Learned estimates of DFT results for possibly hypothetical materials:

At the ML-r²SCAN+rVV10 level, intermetallic Cs4YCd4Bi3 [P4/nmm, No. 129] shows a spectral reflectance R(λ) at 633 nm of 37 %.

At the ML-r²SCAN+rVV10 shifted to the HSE06 gap level, silver lead oxide (Ag2Pb2O3) [I4/mmm, No. 139] shows a direct optical absorption coefficient α at λ = 589 nm of 0 per μm.

At the ML-r²SCAN+U level, Cu2Mn(PO4)2 [P21/c] (at 300 K) shows a median speed of heat-carrying phonons of 2.8 km s⁻¹.

At the ML-r2SCAN level, SrPt2Al4 [R-3m] shows a Debye characteristic temperature of 316 K.

At the ML-HSE06 level, In8V7O24(NaO3)F [P1, No. 1] shows a ferromagnetic stabilization energy relative to the lowest competing magnetic order of -1 meV per magnetic atom.

At the ML-r2SCAN level, cesium aluminum oxide (CsAl3O5) [Cm, No. 8] shows a vibrational frequency with the highest IR intensity of 783 cm^-1.

At the ML-r²SCAN+U, of the electrons alone, at long wavelengths level, SeMoO6 [P-1, No. 2] shows a refr. index of 2.3.

At the ML-r2SCAN level, MgTaCoCu2NiAu [R3m, No. 160] shows a Debye characteristic temperature of 331 K.

According to ML-r2SCAN, NiCoGe2 [Pmn21] has an imaginary part of the interband dielectric function at 0.75 eV of 17.

At the ML-HSE06+D3 level, PbGa2SiSe4 [P3221] shows a mass density of 5.7 g/cm3.

According to ML-r²SCAN+U shifted to the HSE06 gap, francium manganese palladium chloride (Fr4MnPd3Cl12) [P63/mmc, No. 194] has a birefringence at 589 nm of 0.18.

According to ML-r2SCAN, Ti2Ni2Rh2MgAl [P-4m2, No. 115] has a stiffness matrix element C11 of 281 GPa.

According to ML-r2SCAN, Be2AlPH4 [P-1, No. 2] has a volume per atom of 11 Å³ per atom.

According to ML-r²SCAN with spin–orbit coupling, Na2AgB3Se6 [C2/m, No. 12] has a spin-splitting coefficient αCB of 0.000 eV Å.

At the ML-r²SCAN+rVV10 shifted to the HSE06 gap level, cesium titanium sulfide (Cs3TiS3) [C2/m, No. 12] shows a limiting efficiency of a 0.5-micrometre-thick solar cell based on the direct absorption spectrum of 18 %.

At the ML-r²SCAN and r²SCAN+rVV10 level, ScPSe3S [P-1, No. 2] shows a maximum polar-mode LO frequency ωLO of 545 cm^-1.